Machine-learning estimates, not calculations

monoclinic HfO2, Fe_Hf-H_i pair by ML-estimated HSE06 → binding energy (attraction positive) for Fe_Hf(+1) + H_i(+1) → Fe_Hf–H_i(+2) -0.09 eV
4H-SiC, complex of Bi at a Si site and a H_i interstitial by estimated HSE06 → binding energy (positive if they attract) (Fermi level at the valence band's top) -0.29 eV
corundum (Al2O3), C on O's site next to interstitial Na by estimated HSE06 → binding energy (positive if they attract) (C_O(+6) + Na_i(+1) → C_O–Na_i(+7)) -1.94 eV
Si-I, complex of palladium on the silicon site and a potassium atom at an interstitial site by ML-HSE06 → pair binding energy at total charge -1 0.76 eV